Machine-learning estimates, not calculations

orthorhombic BaTiO₃(010)/tetragonal SrMoO₄(001) by ML-estimated r2SCAN+rVV10 -> work of separation 0.92 J/m²
orthorhombic AlO₂H(100)/rock-salt MgO(100) by ML-estimated r2SCAN+rVV10 -> work of separation 0.66 J/m²
tetragonal AgGaS₂(101)/trigonal MgBr₂(0001) by ML-estimated r2SCAN+rVV10 -> work of separation 0.19 J/m²
tetragonal Mn₂Au(110)/cubic TiN(100) by ML-estimated r2SCAN+rVV10 -> work of separation 1.55 J/m²
Pd(001) on β-silicon nitride-type Si₃N₄(101̄0) by ML-estimated r2SCAN+rVV10 (remark: this method failed its lab check) -> work of separation 2.58 J/m²
CsCl-type ThTe(110)/orthorhombic Ir₂Si(001) by ML-estimated r2SCAN+rVV10 -> work of separation 3.62 J/m²
Pm-3m TiIr3(110) on P6/mmm LaCu2(10-10) by ML-estimated r2SCAN+rVV10 -> work of separation 4.27 J/m²
P-4m2 AlInP2(100) [zincblende (110)] on F-43m GaN(110) by ML-estimated r2SCAN+rVV10 -> work of separation 1.85 J/m²
tetragonal ZrH₂(101)/cubic FeRh(100) by ML-estimated r2SCAN+rVV10 -> work of separation 3.04 J/m²
B2 YAg(100)/rock-salt HoS(100) by ML-estimated r2SCAN+rVV10 -> work of separation 1.54 J/m²
Cu3Au-type PaIr₃(110)/monoclinic HfO₂(101̄) by ML-estimated r2SCAN+rVV10 (remark: this method failed a lab check: work of separation) -> work of separation 1.9 J/m²
P63/mmc Ru(10-11) on P63/mmc ScTe(10-13) by ML-estimated r2SCAN+rVV10 -> work of separation 3.18 J/m²
orthorhombic Nb₅B₆(010)/hexagonal AlN(112̄0) by ML-estimated r2SCAN+rVV10 (remark: this method failed a lab check: work of separation) -> work of separation 2.63 J/m²
hexagonal Tm(101̄1)/cubic TaC(100) by ML-estimated r2SCAN+rVV10 -> work of separation 2.98 J/m²
tetragonal W₂B(001)/hexagonal Ni₃N(0001) by ML-estimated r2SCAN+rVV10 -> work of separation 5.59 J/m²
cubic BP(111)B/cubic CsHgF₃(100) by ML-estimated r2SCAN+rVV10 -> work of separation 1.94 J/m²